| crystal | symmetry | theory | result |
|---|---|---|---|
| Si4H14Br2N2 | P21/c | ML-r2SCAN + spin-orbit coupling | conduction-band spin-splitting coefficient α 0.0000 eV Å |
| Ti₂CaLi₂O₆ | Cmce, no. 64 | ML-r2SCAN+U shifted to the HSE06 gap | refractive index at 589 nm 2.07 |
| MgSrPF | P4/nmm, no. 129 | ML-DFT-r2SCAN | vibrational free energy at 200 K 23.7 meV per atom |
| Ti10Ga3Sb3 | P-62m | ML-DFT-r2SCAN | ε2 at 5 eV excluding the intraband (Drude) term 10.5 |